Output of a DFT surrogate for known or invented materials (not first-principles results).

[ML-HSE06 + SOC] AlP/Al0.5Ga0.5As0.8125Sb0.1875 heterostructure grown on Al0.5Ga0.5As(110) (remark: this method failed a lab check): hole barrier from the first layer into the second = -1.02 eV
[ML-HSE06 + SOC] InxGa1−xSb (x = 0.4375)/MgTe heterostructure grown on In0.25Al0.75Sb(001) (remark: this method failed a lab check): hole barrier from the first layer into the second = 1.49 eV
[ML-HSE06 + SOC] MgS0.25Se0.6875Te0.0625/In0.1875Al0.8125As0.125Sb0.875 heterostructure grown on InAs0.125P0.875(001) (remark: this method failed a lab check): hole barrier from the first layer into the second = -2.16 eV
[ML-HSE06 + SOC] In0.125Ga0.875As0.6875P0.3125/AlxGa1−xAs (x = 0.5625) heterostructure grown on Si(110) (remark: this method failed a lab check): hole barrier from the first layer into the second = 0.23 eV